amorphous S-Ge-P-As (29 at.% Ge, 27 at.% P and 9 at.% As, balance S)
functional: ML-r2SCAN+rVV10
remark: a learned potential made the glass
density: 3.38 g/cm³

amorphous In-doped B2O3 (14 cation % In)
functional: ML-r2SCAN+rVV10
remark: a learned potential made the glass
density: 2.74 g/cm³

amorphous zinc indium aluminum oxide (In/(Zn+In+Al) = 0.2, Al/(Zn+In+Al) = 0.14)
functional: ML-r2SCAN+rVV10
remark: a learned potential made the glass
density: 5.51 g/cm³

amorphous Bi70Pb24Ti6 oxide
functional: ML-r2SCAN+rVV10
remark: a learned potential made the glass
density: 8.10 g/cm³

amorphous tantalum niobium lanthanum oxide (Nb/(Ta+Nb+La) = 0.35, La/(Ta+Nb+La) = 0.1)
functional: ML-r2SCAN+rVV10
remark: a learned potential made the glass
density: 6.25 g/cm³

W-P-Ni glass (17 at.% P and 14 at.% Ni, balance W)
functional: ML-r²SCAN
remark: a learned potential made the glass
density: 15.86 g/cm³

amorphous W-N (29 at.% N, balance W)
functional: ML-r²SCAN
remark: a learned potential made the glass
density: 16.23 g/cm³

amorphous Si47Mg45P8 oxide
functional: ML-r2SCAN+rVV10
remark: a learned potential made the glass
density: 2.69 g/cm³